At the ML-r²SCAN+rVV10 level, monoclinic C4H6CdO2S4 (space group C2/c, no. 15) shows a formation enthalpy of -0.29 eV per atom.

According to an ML model of the study of adsorption in HSE06 (starting from r²SCAN's structures), the (110) surface of K3Mg2Ta9Si5O36 (space group Ibam) has an OH adsorption energy (HSE06) of 1.01 eV.